Learned estimates of DFT results for real and hypothetical materials (not first-principles results).

trigonal Sc2C(01-11)/tetragonal NiF2(110) by ML-r2SCAN+rVV10 (remark: this method failed a lab check) => work of interfacial separation 2.36 J m-2
ScPb2SbO6 (C2/c, no. 15) by ML-DFT-r2SCAN => shear modulus G 70 GPa
amorphous hafnium titanium tantalum zirconium oxide (Ti/(Hf+Ti+Ta+Zr) = 0.27, Ta/(Hf+Ti+Ta+Zr) = 0.18, Zr/(Hf+Ti+Ta+Zr) = 0.12) by ML-r2SCAN+rVV10 (remark: a learned potential made the glass) => density ρ 7.33 g/cm3
MnMgSi2O6 (C2/c, no. 15) by ML-r2SCAN+U => average electron effective mass 0.46 m_e